# ML estimates for materials that may not exist (not calculations)

| formula | space group | method | ideal PCE at 0.5 μm absorber thickness (direct transitions only) [%] |
|---|---|---|---|
| YBe3P3 | R-3 | ML-r2SCAN shifted to the HSE06 gap | 10.5 |
| Y12Si5S28 | P3 | ML-r2SCAN shifted to the HSE06 gap | 3.0 |
| SnSbS2Br | P21/m | ML-r2SCAN+rVV10 shifted to the HSE06 gap | 24.3 |
| CsCuTe4 | P212121 | ML-r2SCAN+rVV10 shifted to the HSE06 gap | 30.7 |
| Ba4Cu2Y2O9 | Fmmm | ML-r2SCAN shifted to the HSE06 gap | 6.8 |
| Tl3Cu3Hf2S8 | Ibam | ML-r2SCAN+rVV10 shifted to the HSE06 gap | 11.9 |
| Fr3Cs2I5 | Pm | ML-r2SCAN shifted to the HSE06 gap+SOC | 0.1 |
| Mo2O4(Nb2O7) | Pnma | ML-r2SCAN shifted to the HSE06 gap | 0.6 |
| K4TlF5 | Immm | ML-r2SCAN+rVV10 shifted to the HSE06 gap | 0.0 |
| C12H11IO2 | P-1 | ML-r2SCAN+rVV10 shifted to the HSE06 gap | 0.2 |
| Tl2Bi2USe6 | C2/m | ML-r2SCAN+rVV10 shifted to the HSE06 gap | 15.2 |
| LaGd4Si2I6Cl | C2/m | ML-r2SCAN+rVV10 shifted to the HSE06 gap | 11.0 |
| Na2MnP2O7 | P-1 | ML-r2SCAN+U shifted to the HSE06 gap | 0.0 |
| CoAl3O6 | Pnma | ML-r2SCAN shifted to the HSE06 gap | 0.0 |
| Rb2WSe4 | Pnma | ML-r2SCAN+rVV10 shifted to the HSE06 gap | 18.1 |
| KSrAsO4 | Pna21 | ML-r2SCAN shifted to the HSE06 gap | 0.0 |
| AgTlO2 | R-3m | ML-r2SCAN shifted to the HSE06 gap | 8.1 |
| KHC2O4 | P21/c | ML-r2SCAN shifted to the HSE06 gap | 0.0 |
| YBiCl6 | C2 | ML-r2SCAN+rVV10 shifted to the HSE06 gap | 0.0 |
| Bi2BeS4 | P21/c | ML-r2SCAN shifted to the HSE06 gap | 13.2 |
| GeSb2Se4 | R3m | ML-r2SCAN+rVV10 shifted to the HSE06 gap | 8.0 |
| C4H6O4 | P21/c | ML-r2SCAN+rVV10 shifted to the HSE06 gap | 0.0 |
| ScUCr2Ga2Pb2S12 | P2/m | ML-r2SCAN shifted to the HSE06 gap | 19.6 |
| PbRe2O8 | P31m | ML-r2SCAN shifted to the HSE06 gap | 0.0 |